## Nb3Sn2 [C2/m]
ML-r²SCAN results
estimated band gap in the presence of spin-orbit coupling: 0.00 eV

## Bi1 Cr2 O9 Sm1 [Pnma, orthorhombic]
ML-HSE results
remark: 4f levels left out
estimated band gap in the presence of spin-orbit coupling: 3.33 eV

## Cd1 Cl6 Sn1 [P-31c, trigonal]
ML-r2SCAN+U+rVV10 results
estimated band gap in the presence of spin-orbit coupling: 3.22 eV

## Mo3 O8 Zn1 [C2/c, monoclinic]
ML-HSE results
estimated band gap in the presence of spin-orbit coupling: 1.31 eV